# Values estimated by a neural network for possibly hypothetical materials

Zn8Ge2P [C2/m]
functional: ML-r2SCAN
imaginary part of the interband dielectric function at 0.75 eV: 36.3

TaAu3 [Pm-3m]
functional: ML-r2SCAN
imaginary part of the interband dielectric function at 0.75 eV: 48.3

Y2Pd4ZnHf3 [P-4m2]
functional: ML-r2SCAN
imaginary part of the interband dielectric function at 0.75 eV: 50.4

PdZn3Al12 [P4/mmm]
functional: ML-r2SCAN
imaginary part of the interband dielectric function at 0.75 eV: 94

Ni5RuGa6 [Cmmm]
functional: ML-r2SCAN
imaginary part of the interband dielectric function at 0.75 eV: 31.1

IrGe [P63/mmc]
functional: ML-r2SCAN
imaginary part of the interband dielectric function at 0.75 eV: 10.2

ScTiZn4Cu4 [Amm2]
functional: ML-r2SCAN
imaginary part of the interband dielectric function at 0.75 eV: 50.8

GaSb2P [P-31m]
functional: ML-r2SCAN
imaginary part of the interband dielectric function at 0.75 eV: 2.93